According to ML-r2SCAN with HSE06 band edges, Nb on Zr's site in ZrF4 [P21/c] (remark: further charges may be stable) has an acceptor level (0/-1) above E_v of 7.63 eV. At the ML-r2SCAN with HSE06 band edges level, an Ag-on-Ni antisite in AgNiSbSe3 [P212121, #19] (remark: further charges may be stable) shows an acceptor level (0/-1) above E_v of 0.74 eV.